Surrogate-model predictions

According to estimated HSE06, Cl(i)–Cu(i) in hexagonal GaN (remark: shallow levels aren't counted) has a transition level above valence band (+1/0) of 2.13 eV. According to ML-predicted HSE06, C(O)–Cd(Al) in alpha-Al2O3 (R-3c) (remark: shallow levels aren't counted) has a transition level above valence band (-2/-3) of 5.31 eV. According to surrogate HSE06, Be(La)–Sr(La) in A-type La2O3 (remark: shallow levels aren't counted) has a transition level above valence band (+1/0) of 0.83 eV. At the ML-HSE06 level, B(C)–Cr(i) in 3C-SiC (F-43m) (remark: shallow levels aren't counted) shows a transition level above valence band (+2/+1) of 0.75 eV.